Estimates only: a machine-learned model predicted what each named method would give, and no value below is a calculation or measurement. Some random noise has been added.

This section concerns the As-H pair (As_Ce–H_O) in fluorite ceria, whose pairing energy for neutral defects (energy released on pairing) in ML-HSE06 hybrid DFT is about 2.2 eV.
The binding energy (positive if they attract) (between neutral defects) that ML-HSE06 hybrid DFT assigns to the Nb interstitial complexed with the W interstitial in hafnon (HfSiO₄) is 1.7 eV.
Note on a defect pair of Mo substituting for Ca and interstitial Na in cubic calcium difluoride: binding energy (positive if they attract) (between neutral defects) with ML-HSE06 hybrid DFT is 1.0 eV.
Evaluating the neutral binding energy (referenced to the two isolated neutral defects, positive if pairing is favoured) for a pair of adjacent defects in 1L-WS2 comprising iron substituting for W and an extra vanadium atom on the monolayer with ML-HSE06 hybrid DFT gives 3.81 eV.
Question: For a complex of C-site Te and an interstitial vanadium atom in 4H-carborundum, what is the pair binding energy for neutral defects (isolated defects minus complex) in ML-HSE06 hybrid DFT? Answer: -0.2 eV.
Within the ML-HSE06 hybrid DFT approximation, the binding energy (positive = bound) for neutral pair from neutral constituents for Ce-site Nb paired with an interstitial Fe atom in ceria (CeO$_{2}$) takes the value 2.3 eV.
Result for a complex of an interstitial sulfur atom and tantalum replacing zirconium in monoclinic HfZrO4 (Pc, no. 7, an ordered alloy), ML-HSE06 hybrid DFT level, Eb (neutral pair from neutral constituents, > 0 is attractive): about 3.8 eV.
Estimated pairing energy for neutral defects (energy cost of separating the pair) for the Si–W complex (Si(S)–W(i)) in molybdenite (MoS2) (P6_3/mmc) (ML-HSE06 hybrid DFT): 2.37 eV.
For the binding energy of the complex for neutral defects (positive = bound) for the Ca–vacancy complex (CaGa–VIn) in CuAu-I ordered In$_{0.5}$Ga$_{0.5}$As (ordered alloy phase), the ML-HSE06 hybrid DFT value is about 0.6 eV.
What does ML-HSE06 hybrid DFT give for the complex binding energy for neutral pair from neutral constituents (positive if bound) of interstitial Co next to Sc at the Hf position in monoclinic hafnium oxide (P2_1/c)? 5.2 eV.
The ML-HSE06 hybrid DFT result for the binding energy (positive if they attract) (between neutral defects) of Ti on Be's site next to interstitial O in wurtzite BeO (P63mc) is about 5.28 eV.
